# Learned estimates of DFT results for materials that may not exist

ML-r2SCAN meta-GGA gives Cu[Ga(OH)4]Cl (space group P4/n) a CBM effective mass of 24.6 m_e.
ML-r2SCAN meta-GGA gives Pd$_{4}$Co$_{3}$Pt (space group No. 47) an elastic shear modulus of 72 GPa.
ML-r²SCAN+rVV10 gives amorphous Zr38Sn28Hf21Al13 oxide (remark: a learned potential made the glass) a density of 6.42 g/cm3.
ML-r²SCAN+rVV10 gives amorphous Ga$_{8}$Te$_{92}$ (at.%) (remark: a learned potential made the glass) a density of 5.65 g/cm3.
an ML model of a learned potential predicts that amorphous Ge$_{5}$Sb$_{16}$Se$_{79}$ (at.%) has a density of 4.61 g/cm3.
ML-r2SCAN meta-GGA gives Ba5ZnIn4 (space group P4/mmm) a predicted E$_{g}$ of 0.00 eV.
ML-HSE06 hybrid DFT predicts that Sr$_{2}$Tl$_{2}$SbSe$_{4}$Br$_{7}$ (space group No. 6) has a predicted E$_{g}$ of 1.33 eV.
ML-r2SCAN meta-GGA gives a neutral oxygen monovacancy in K$_{3}$GaSiO$_{5}$ (space group No. 18) (O-rich regime) a formation energy E$_{f}$ of 4.73 eV.